Estimates, from a fitted model

Table. ML-estimated bulk modulus [gigapascals].
Li1.74Cd0.26Mn2O7 | 43.3
K3GaO3 | 45.9
Fe0.2325Al0.6975O | 200
VTi9 | 105
MnI | 21.9
I4/mmm YbRu2P2 | 136
AlWC | 232
Mn2Fe2O7 | 194
Ge0.9Pb0.1 | 71
Cr0.71Pt5.29As | 229
Fdd2 CoHg2C4Br2O4 | 16.3
BaSm2Al2O7 | 157
La5Sn3Ti2O17.05 | 160
In2PdAu | 97
TaNbAl2O8 | 189
Tl2Re4Ni2O17 | 32.4
W0.97Nb0.03O2.971 | 106
CeN2 | 175
NaPd2As2 | 79
MgH | 43.4
Rb8P6O19 | 30.6
C2/m HN3 | 9.4
NdSbTe4 | 40.1
AuSeSO | 26.9
Al2Fe3Sn3Se12 | 34.8
Al0.8Co6.12Fe0.2W0.88 | 215
CaTi2NiO6 | 170
Co0.13Fe0.87 | 159
Fe(BrO3)3 | 33.0
Pr2Si4N6C | 153
Gd2Ru | 59
Pbcm TbCrSb3 | 82